{"formula": "ZnIn2O4", "sg": "Fd-3m", "xc": "ML-r2SCAN, of the electrons alone, at long wavelengths", "birefringence Δn": 0.000}
{"formula": "Ga12FeGe4P8Ru3", "sg": "I4/mmm", "xc": "ML-r²SCAN", "product of electrical resistivity ρ and carrier mean free path λ [×10⁻¹⁶ Ω m²]": 57.6}